Estimates from a network trained on simulations (not simulated directly)

ML-r²SCAN with hybrid band edges gives 4H-SiC with an amorphous Co$_{0.8}$Er$_{0.2}$O$_{1.5}$ overlayer (remark: a learned potential made the glass; this method failed a lab check; 4f levels left out) an electron barrier of -0.22 eV.
ML-r²SCAN with hybrid band edges predicts that 1L-MoSe$_{2}$ with an amorphous Nb$_{0.7}$Zr$_{0.3}$O$_{2.35}$ overlayer (remark: a learned potential made the glass; this method failed a lab check) has an electron barrier of 0.19 eV.
ML-r²SCAN with hybrid band edges gives amorphous Lu0.6Si0.4O1.03N0.44 on GaN (remark: a learned potential made the glass; this method failed a lab check) an electron barrier of 1.92 eV.
ML-r²SCAN with hybrid band edges predicts that amorphous Ge0.6Mg0.4O1.6 on Ge (remark: a learned potential made the glass; this method failed a lab check) has an electron barrier of 1.55 eV.
ML-r²SCAN with hybrid band edges predicts that InGaAs$_{2}$ with an amorphous Be$_{0.8}$Al$_{0.2}$O$_{1.1}$ overlayer (remark: a learned potential made the glass; this method failed a lab check) has an electron barrier of 3.88 eV.
ML-r²SCAN with hybrid band edges predicts that 1L-MoS$_{2}$ with an amorphous Sc$_{2}$O$_{3}$ overlayer (remark: a learned potential made the glass; this method failed a lab check) has an electron barrier of 2.79 eV.
ML-r²SCAN with hybrid band edges, after melting in r²SCAN predicts that SiGe$_{3}$ with an amorphous Y$_{0.9}$Al$_{0.1}$O$_{1.5}$ overlayer (remark: this method failed a lab check) has an electron barrier of 2.30 eV.
ML-r²SCAN with hybrid band edges predicts that 4H-SiC with an amorphous Y$_{0.6}$Dy$_{0.4}$O$_{1.5}$ overlayer (remark: a learned potential made the glass; this method failed a lab check; 4f levels left out) has an electron barrier of -0.18 eV.
ML-r²SCAN with hybrid band edges gives 4H-SiC with an amorphous Sc$_{0.6}$P$_{0.4}$O$_{1.16}$N$_{0.5}$ overlayer (remark: a learned potential made the glass; this method failed a lab check) an electron barrier of 1.50 eV.
ML-r²SCAN with hybrid band edges gives InAs with an amorphous Nd$_{2}$O$_{3}$ overlayer (remark: a learned potential made the glass; this method failed a lab check; 4f levels left out) an electron barrier of 2.98 eV.
ML-r²SCAN with hybrid band edges gives 4H-SiC with an amorphous Ge$_{0.1}$Zr$_{0.9}$O$_{2}$ overlayer (remark: a learned potential made the glass; this method failed a lab check) an electron barrier of 0.44 eV.
ML-r²SCAN with hybrid band edges gives 1L-WSe$_{2}$ with an amorphous GaN overlayer (remark: a learned potential made the glass; this method failed a lab check) an electron barrier of -0.06 eV.
ML-r²SCAN with hybrid band edges gives 1L-MoTe$_{2}$ with an amorphous Nb$_{2}$O$_{5}$ overlayer (remark: a learned potential made the glass; this method failed a lab check) an electron barrier of -0.29 eV.
ML-r²SCAN with hybrid band edges predicts that GaN with an amorphous PGaO$_{4}$ overlayer (remark: a learned potential made the glass; this method failed a lab check) has an electron barrier of 2.75 eV.
ML-r²SCAN with hybrid band edges gives 4H-SiC with an amorphous Si$_{0.1}$Hf$_{0.9}$O$_{2}$ overlayer (remark: a learned potential made the glass; this method failed a lab check) an electron barrier of 1.08 eV.
ML-r²SCAN with hybrid band edges gives InGaAs$_{2}$ with an amorphous Si$_{0.6}$B$_{0.4}$O$_{1.8}$ overlayer (remark: a learned potential made the glass; this method failed a lab check) an electron barrier of 4.94 eV.